Estimates, from a fitted model

compound | ML-estimated fundamental gap [electronvolts]
Te0.81Se0.19 0.54
RbI3 1.7
TlFe0.2Co0.8O3 1.3
O5Zr 3.6
AgTa3S2O12 3.5
Fe2Ge0.7Si0.3Se4 0.74
C4H2AsS3 2.1
SrSi6N7.36C0.64 3.9